bilayer VBr2
functional: ML-r2SCAN+rVV10
remark: this method failed a lab check
energy per unit area required to separate the layers: 0.205 J/m²

bilayer CoTe2
functional: ML-r2SCAN+rVV10
remark: this method failed a lab check
energy per unit area required to separate the layers: 0.786 J/m²

two-layer ZrNI
functional: ML-r2SCAN+rVV10
remark: this method failed a lab check
energy per unit area required to separate the layers: 0.261 J/m²

bilayer TiVS4
functional: ML-r2SCAN+rVV10
remark: this method failed a lab check
energy per unit area required to separate the layers: 0.345 J/m²

two-layer WPtSe5
functional: ML-r2SCAN+rVV10
remark: this method failed a lab check
energy per unit area required to separate the layers: 0.343 J/m²

two-layer NaVBr6
functional: ML-r2SCAN+rVV10
remark: this method failed a lab check
energy per unit area required to separate the layers: 0.245 J/m²

bilayer FePS3
functional: ML-r2SCAN+rVV10
remark: this method failed a lab check
energy per unit area required to separate the layers: 0.269 J/m²

two-layer TiIrTe4
functional: ML-r2SCAN+rVV10
remark: this method failed a lab check
energy per unit area required to separate the layers: 0.417 J/m²